Predictions of a model fitted to DFT for known or invented materials:

Rb₂YPaInTe₆ [R3, No. 146]
functional: ML-r²SCAN+rVV10
heat of formation: -1.16 eV atom⁻¹

K₂SnRuCl₂F₈ [P1̄, No. 2]
functional: ML-HSE
estimated Eg: 2.54 eV

ZnIn₄Se₇ (201̄) [P2₁, No. 4]
functional: ML-r²SCAN
IP: 5.92 eV

Ge₆TeW₂S₁₂O₆ [P31m, No. 157]
functional: ML-HSE
remark: without LO-TO splitting
maximum zone-center phonon frequency (no LO-TO splitting): 899 cm^-1

I4/mmm MoSi₂(001) covered by Pnma GeSe(100), fit 2
functional: ML-r²SCAN+rVV10
remark: this method failed a lab check
work of separation: 1.08 J m-2

Ca₄Al₃Ge (001) [Pmm2, No. 25]
functional: an ML model of the study of adsorption in HSE06 (starting from r²SCAN's structures)
HSE06 adsorption energy of CO: -1.15 eV

Ca8La16Ga7Sn [Fmm2], (111) surface
functional: ML-r²SCAN
surface energy: 0.77 J m-2

Mg2BeS3 [Imm2], Mg migration by the interstitial mechanism, charge: 2, path: the easiest
functional: ML-HSE06 on a learned potential's paths
diffusion energy barrier: 0.72 eV

Ta₀.₄₇Ga₀.₃₈P₀.₁₅O₂.₁₂ glass
functional: ML-r²SCAN+rVV10
remark: a learned potential made the glass
formation energy relative to the pure elements: -2.61 eV atom⁻¹

amorphous SiO2/HfO2 with an oxide layer of 75% Ce and 25% Na
functional: ML-r²SCAN
remark: a learned potential made the glass; this method failed a lab check; the HfO2 is largely crystalline
ΔVT: -0.714 V

Ca4Be3Fe3Si2Ge3 [P3m1]
functional: ML-r²SCAN
bulk modulus B: 67 GPa

Ni₃Ag₅ [Cmmm, No. 65]
functional: ML-r²SCAN
electron-phonon resistivity at 300 K: 5.0 μΩ·cm

SnS₂ [Fdd2, No. 43], N substituting for S (NS)
functional: ML-HSE
remark: further charges may be stable
(1-/0) charge transition level above the VBM: 1.45 eV

Tm3Y13O24 [P1]
functional: ML-r²SCAN
bulk modulus B: 153 GPa

V₂GaHSe₃O₁₁ [P2₁/c, No. 14]
functional: ML-r²SCAN+U
estimated Eg: 1.71 eV

ScGaO₃ [C2/c, No. 15], Ga–Sc antisite pair, charge: 0
functional: ML-r²SCAN
energy cost of swapping two nearby atoms: 1.02 eV